Estimated by a model fitted to DFT

Crystal	Space group	System	Theory	Remark	Result
hafnon (HfSiO4)	-	complex of Cl substituting for O and a Cu atom at an interstitial site	ML-estimated HSE06	-	binding energy (attraction positive) for Cl_O(+1) + Cu_i(-1) → Cl_O–Cu_i(0) 1.33 eV
monoclinic HfO2	-	C on Hf's site next to interstitial F	ML-predicted HSE06	-	pair binding energy (C_Hf(0) + F_i(-1) → C_Hf–F_i(-1)) 1.11 eV
wurtzite GaN	-	substitutional Y on the Ga site and substitutional K on the Ga site side by side	ML-predicted HSE06	-	binding energy of the complex formed via K_Ga(+1) + Y_Ga(0) → K_Ga–Y_Ga(+1) 0.17 eV
rhombohedral LaAlO3	-	first-neighbour pair formed by P occupying one Al site and Ti occupying one Al site	ML-predicted HSE06	-	Fermi-level-dependent binding energy at mid-gap -0.14 eV
α-quartz SiO2	-	substitutional Ge on the Si sublattice next to interstitial Li	surrogate HSE06	-	binding energy of the complex formed via Ge_Si(0) + Li_i(-1) → Ge_Si–Li_i(-1) 2.65 eV
monoclinic Ga2O3	-	complex of a vacant Ga site and a Cu atom at an interstitial site	ML-predicted HSE06	-	binding energy (positive if they attract) (v_Ga(-1) + Cu_i(+2) → v_Ga–Cu_i(+1)) 2.91 eV
ZnO	P63mc	substitutional Fe on the Zn sublattice diffusing with a Zn vacancy in charge state -1, wurtzite	ML-predicted r2SCAN	-	hopping barrier for long-range diffusion 1.08 eV
rutile GeO2	P42/mnm	chlorine atom at an interstitial site beside a La_Ge substitution	ML-predicted HSE06	shallow levels aren't counted	transition level above valence band (+2/+1) 0.25 eV
TiO2	P42/mnm	Y migration by the interstitial mechanism, rutile, charge +3	estimated r2SCAN	-	energy barrier for diffusion (excluding formation) 1.39 eV
ZnSe	-	Sb interstitial with charge +1, zinc-blende	ML-estimated r2SCAN	-	migration barrier 0.62 eV
diamond cubic Si	-	Al on Si's site next to interstitial Mn	surrogate HSE06	-	binding energy when E_F lies at the valence band's top 1.2 eV
Hf0.5Zr0.5O2 in hafnia's polar orthorhombic form, with Hf and Zr in alternate (001) planes	-	complex of a K interstitial and an O interstitial	estimated HSE06	shallow levels aren't counted	thermodynamic charge transition level (+2/+1) from the valence band 0.62 eV
diamond	-	Ga_C substitutional defect in the first coordination shell of Sn at a site normally held by C	estimated HSE06	shallow levels aren't counted	ε(0/-1) − E_V 3.44 eV
BAs	F-43m	H interstitial carrying total charge -1, zinc-blende	ML-predicted HSE06	-	migration barrier 1.02 eV
sapphire (Al2O3)	-	Ge on Al's site next to P on Al's site	estimated HSE06	shallow levels aren't counted	transition level above valence band (-3/-5) 7.71 eV
rock-salt MgO	-	Na on Mg's site next to Zn on Mg's site	ML-predicted HSE06	-	fixed-charge binding energy for Na_Mg(-1) + Zn_Mg(+1) → Na_Mg–Zn_Mg(0) 0.57 eV